# Estimates from a network trained on simulations for materials that may not exist (not first-principles results)

We ran ML-r²SCAN+U shifted to the HSE06 gap on trigonal InPaZrO6 (P-31c) and found that its birefringence Δn at long wavelengths is 0.125.

When monoclinic Al2Po3 (Cc) (at T = 300 K) is calculated with ML-r²SCAN+rVV10, the phonon frequency at which cumulative κ_lat reaches 50% of the total is 23.4 cm⁻¹.

We ran ML-r²SCAN on trigonal In9Ga3FeCo2Ru3 (P-31m) and found that its elastic constant C11 is 166 GPa.

We ran ML-r²SCAN shifted to the HSE06 gap on tetragonal AgBSe2 (I-42d) and found that its ordinary-ray index of refraction at a wavelength of 589 nm is 3.05.